Machine-learning estimates (not simulated directly)

Within ML-r2SCAN+rVV10 with HSE06 band edges, interstitial K in K8SeS3 (Fm-3m) (in the growth that favours it most) (remark: further charges may be stable) is found to have a defect formation energy at the valence band maximum (q = 0) of 0.7 eV.

A vanadium substitutional on Sr in Sr2Ge (No. 62) (defect formation energy minimized over growth conditions) was studied in ML-r2SCAN with HSE06 band edges (remark: further charges may be stable), where its defect formation energy at the valence band maximum (q = 0) equals 1.6 eV.

Within ML-r2SCAN with HSE06 band edges, S on Te's site in CuPTeS (Cc) (in the growth that favours it most) (remark: further charges may be stable) is found to have a defect formation energy at the valence band maximum (q = 0) of 0.1 eV.

Vanadium on the Se site in Mn2GaV2Se8 (No. 44) (defect formation energy minimized over growth conditions) was studied in ML-r2SCAN+rVV10 with HSE06 band edges (remark: further charges may be stable), where its defect formation energy at the valence band maximum (q = 0) equals 2.2 eV.

Within ML-r2SCAN+rVV10 with HSE06 band edges, the point defect N_S in Pb2SnS4 (No. 40) (defect formation energy minimized over growth conditions) (remark: further charges may be stable) is found to have a defect formation energy at the valence band maximum (q = 0) of 3.4 eV.

Within ML-r2SCAN with HSE06 band edges, the point defect Br_O in Nb2SiO7 (No. 5) (defect formation energy minimized over growth conditions) (remark: further charges may be stable) is found to have a defect formation energy at the valence band maximum (q = 0) of 2.4 eV.

The point defect Eu_Tl in Tl2InTaS5 (No. 7) (defect formation energy minimized over growth conditions) was studied in ML-r2SCAN+rVV10 with HSE06 band edges (remark: further charges may be stable), where its defect formation energy at the valence band maximum (q = 0) equals 0.5 eV.

Within ML-r2SCAN with HSE06 band edges, the point defect Sc_Se in ScIn3Se6 (No. 162) (defect formation energy minimized over growth conditions) (remark: further charges may be stable) is found to have a defect formation energy at the valence band maximum (q = 0) of 2.6 eV.

Within ML-r2SCAN with HSE06 band edges, the point defect S_i in Ca2Zn3Si3S11O8 (No. 8) (defect formation energy minimized over growth conditions) (remark: further charges may be stable) is found to have a defect formation energy at the valence band maximum (q = 0) of 1.4 eV.

Within ML-r2SCAN with HSE06 band edges, the point defect F_O in Zn4V2O9 (No. 4) (defect formation energy minimized over growth conditions) (remark: further charges may be stable) is found to have a defect formation energy at the valence band maximum (q = 0) of 0.8 eV.

The point defect Al_Mg in Mg2HgTe3 (No. 9) (defect formation energy minimized over growth conditions) was studied in ML-r2SCAN+rVV10 with HSE06 band edges (remark: further charges may be stable), where its defect formation energy at the valence band maximum (q = 0) equals 1.1 eV.

Within ML-r2SCAN+rVV10 with HSE06 band edges, the point defect N_Se in MoSe2 (No. 194) (defect formation energy minimized over growth conditions) (remark: further charges may be stable) is found to have a defect formation energy at the valence band maximum (q = 0) of 1.6 eV.

Within ML-r2SCAN with HSE06 band edges, Ge on Si's site in ZnMgSi2N4 (I-4) (in the growth that favours it most) (remark: further charges may be stable) is found to have a defect formation energy at the valence band maximum (q = 0) of 0.5 eV.

Within ML-r2SCAN+rVV10 with HSE06 band edges, Ga on N's site in ZrNBr (R-3m) (in the growth that favours it most) (remark: further charges may be stable) is found to have a defect formation energy at the valence band maximum (q = 0) of 3.9 eV.

Substitutional Nd on the In site in ordered In0.8Al0.2Sb (R3m) (defect formation energy minimized over growth conditions) was studied in ML-r2SCAN+rVV10 with HSE06 band edges (remark: further charges may be stable), where its defect formation energy at the valence band maximum (q = 0) equals 2.0 eV.

Within ML-r2SCAN with HSE06 band edges, the point defect C_O in ZrO2 (No. 14) (defect formation energy minimized over growth conditions) (remark: further charges may be stable) is found to have a defect formation energy at the valence band maximum (q = 0) of 4.5 eV.

Within ML-r2SCAN+rVV10 with HSE06 band edges, the point defect Eu_Cd in Ag2CdSiTe2S2 (No. 5) (defect formation energy minimized over growth conditions) (remark: further charges may be stable) is found to have a defect formation energy at the valence band maximum (q = 0) of 0.7 eV.

Within ML-r2SCAN with HSE06 band edges, Nb on Ti's site in Bi2Ti2O7 (C2/m) (in the growth that favours it most) (remark: further charges may be stable) is found to have a defect formation energy at the valence band maximum (q = 0) of 1.9 eV.

The point defect Hg_Zn in ordered Hg0.2Zn0.8Te0.8Se0.2 (No. 44) (defect formation energy minimized over growth conditions) was studied in ML-r2SCAN+rVV10 with HSE06 band edges (remark: further charges may be stable), where its defect formation energy at the valence band maximum (q = 0) equals 0.1 eV.

Within ML-r2SCAN with HSE06 band edges, the point defect Pt_Mg in MgCd2S3 (No. 44) (defect formation energy minimized over growth conditions) (remark: further charges may be stable) is found to have a defect formation energy at the valence band maximum (q = 0) of 1.8 eV.

N on Se's site in DyAgSe2 (P212121) (in the growth that favours it most) was studied in ML-r2SCAN with HSE06 band edges (remark: further charges may be stable), where its defect formation energy at the valence band maximum (q = 0) equals 3.1 eV.

Within ML-r2SCAN with HSE06 band edges, the point defect Nd_Ca in CaNd2O4 (No. 63) (defect formation energy minimized over growth conditions) (remark: further charges may be stable) is found to have a defect formation energy at the valence band maximum (q = 0) of 0.3 eV.

Within ML-r2SCAN+rVV10 with HSE06 band edges, the point defect Dy_Ba in ordered BaTe0.25Se0.5S0.25 (No. 74) (defect formation energy minimized over growth conditions) (remark: further charges may be stable) is found to have a defect formation energy at the valence band maximum (q = 0) of 0.8 eV.

Zn vacancy in Zn3CaO4 (Pmn21) (in the growth that favours it most) was studied in ML-r2SCAN with HSE06 band edges (remark: further charges may be stable), where its defect formation energy at the valence band maximum (q = 0) equals 4.2 eV.